Properties predicted by machine learning for known or invented materials (not first-principles results):

According to ML-r2SCAN+U, the potassium niobium oxide KNbO$_4$ (space group C2/m) (temperature: 300 K) has a lattice thermal conductivity of a polycrystal with 100 nm grains of 1.4 W/m·K. According to ML-r2SCAN, CaF$_2$Au$_4$Al (space group R$\bar{3}$m) has a −Re(ε)/Im(ε) at a wavelength of 633 nm of 0.7.